# Learned estimates of DFT results for materials that may not exist

* gallium phosphate (GaPO₄) [P3̄]: ML-DD-RSH-CAM predicted band-gap energy 9.57 eV
* Zn2GaPN4 [Pmn21], (110) surface, from the bulk band edges: ML-r2SCAN ionization potential 5.43 eV
* SrV2O6 [C2/m]: ML-r²SCAN+U low-frequency dielectric constant 10.6
* LiZnO [C2/c], interstitial Zn: ML-r²SCAN with HSE06 band edges (remark: further charges may be stable) E(0/-) - E_VBM 1.86 eV
* WRh₃ on top of 6H-SiC(0001̄): ML-r²SCAN with HSE06 band edges (remark: this method failed a lab check) n-type Schottky barrier 1.02 eV
* Sr2NbO4Cl [Pbcm]: ML-r2SCAN hole effective mass m_h* 3.5 m_0
* Y5Mg3Ga2Re2O16 [P1]: ML-r2SCAN bulk modulus 161 GPa
* film of Ba(110) on LiYF₄(101): ML-r²SCAN+rVV10 with HSE06 band edges n-type Schottky barrier 1.84 eV
* (1 1 1)-oriented Ga₂SSi surface [I4̄2d], from the bulk band edges: ML-r2SCAN ionization potential 5.28 eV
* film of NiSb(101̄0) on Ta₃N₅(110): ML-r²SCAN+rVV10 with HSE06 band edges (remark: this method failed a lab check) n-type Schottky barrier 0.39 eV
* film of TaAs₂(201̄) on Ba₂SnO₄(001): ML-r²SCAN+rVV10 with HSE06 band edges (remark: this method failed a lab check) n-type Schottky barrier 2.02 eV
* film of FeRh(111) on PbS(100): ML-r²SCAN+rVV10 with HSE06 band edges (remark: this method failed a lab check) n-type Schottky barrier -0.14 eV